A fitted model's guesses for known or invented materials (not calculations):

With ML-r2SCAN meta-GGA, we obtain for La2CuSi4IrW2 [C2] a colour CIELAB (L*) of 75.6.
Calculations on HoCuSi [P63/mmc] with ML-r2SCAN meta-GGA yield a colour CIELAB (L*) of 77.5.
With ML-r2SCAN meta-GGA, we obtain for Al₉Co₃Cu₂ [P6₃/mmc, no. 194] a colour CIELAB (L*) of 77.1.
Calculations on SrMg11Ag [C2/m] with ML-r2SCAN meta-GGA yield a colour CIELAB (L*) of 92.5.
Calculations on Au₁₇Sr₂ [R-3m, no. 166] with ML-r2SCAN meta-GGA yield a colour CIELAB (L*) of 81.9.
With ML-r2SCAN meta-GGA, we obtain for Al₃Ga₂Pd₄Si [P-4m2, no. 115] a colour CIELAB (L*) of 80.9.
With ML-r2SCAN meta-GGA, we obtain for BaCu2AlNb [P4/nmm] a colour CIELAB (L*) of 78.0.
With ML-r2SCAN meta-GGA, we obtain for Mn₄OY₂Zr₄ [Fmmm, no. 69] a colour CIELAB (L*) of 77.7.